Approximate values: calculated results with some random noise added.

What does approximate r2SCAN+rVV10 give for the work of separation of Fm-3m NbN(100) on Pnma GdScO3(100) (remark: this method failed a lab check: work of separation)? about 2.18 J m-2.
Approximate HSE06 + spin-orbit coupling conduction-band edge of AlAs0.8125Sb0.1875 above that of In0.6875Ga0.3125As for the junction between InGaAs (In content 68.75%) and AlAsSb (Sb content 18.75%), coherently strained to (001)-oriented InP: 0.46 eV.
Result for monolayer PdS2 on PtTe2, approximate r2SCAN+rVV10 level, ideal work of separation (unrelaxed): 0.1 J m-2.
The approximate r2SCAN prediction for the Ea for diffusion of the gallium–vacancy pair moving on the titanium sublattice in hexagonal Ti (titanium) (P63/mmc, No. 194, hcp) is 3.1 eV.
The approximate r2SCAN data give the strongest segregation energy for Re in Ni at 450 K as -0.02 eV.
The work of separation that approximate r2SCAN+rVV10 assigns to P63/mmc RhTe(10-10) on I-42d CuAlSe2(110) (remark: this method failed a lab check: work of separation) is 0.51 J m-2.
As for Bi on Ge's site next to interstitial F in diamond-cubic Ge (Fd-3m), the binding energy Eb (neutral pair from neutral constituents, isolated defects minus complex) with approximate HSE06 comes out at about 0.92 eV.
